Predictions of a model fitted to DFT (not simulated directly).

When TlLaOSe in P4/nmm, no. 129 is calculated with ML-r2SCAN+rVV10, the hole effective mass is 0.50 m₀. When Y4Zn3In in Im-3m is calculated with ML-r2SCAN meta-GGA, the unscreened plasma frequency is 3.37 eV.